Estimates, from a fitted model

Columns: ML-estimated band gap E_g [eV]; ML-estimated formation energy [eV/atom]
PtBr2O6, 2.36 -0.16
Cs2Cd0.6Hg5.4S7, 1.72 -0.57
Bi5P0.1N0.9O10, 2.96 -1.13
tetragonal Ti2Ca3O5F4 (I4/mmm, no. 139), 3.57 -3.65
V2CoP1.8As0.2O10, 2.01 -2.32
BiLiBaSe3, 1.08 -1.27
K2S0.37O0.63, 2.23 -1.29
Al0.95Ga0.05As0.29Sb0.71, 1.53 -0.35
Mg0.24Cd2.76Sb2, 0.36 -0.13
Eu2Ge2S5, 1.94 -1.37
Ho2MnSnN4, 1.27 -1.14
Sr3P2, 1.38 -1.20
Sr0.09Zn0.91O, 3.19 -1.90
SnMgK2S4, 3.04 -1.25
InGaZn2Se5, 2.16 -0.76
Ag2SnBaO4, 2.10 -1.55
NiHf2Te2Se2, 0.33 -1.04
SiB2.75Ir0.25, 1.77 -0.15
AlAs0.06P0.94, 2.38 -0.80
In1.92Er0.08O3, 3.54 -1.98
Ge0.2Mo0.8WS4, 1.92 -0.85
Ba3SiSb2S8, 2.19 -1.38
tetragonal Ba0.99Mg0.01Au2S2 (I41/amd, no. 141), 2.49 -0.99
orthorhombic AgCe2LiSe4 (Cmcm, no. 63), 1.60 -1.72
P63mc Zn0.93Sb0.07O, 3.21 -1.77
TlSbS3, 1.66 -0.27
Ba2SiTe2O2, 2.36 -2.32
GaSb0.49P0.51, 1.47 -0.35
monoclinic Sr1.74Eu0.26GeSe4 (P21, no. 4), 2.02 -1.51
Ga5AuTe8, 0.98 -0.40
I-4 MgCu2Sn0.8Ge0.2S4, 1.76 -0.74
CdLiSb, 0.62 -0.44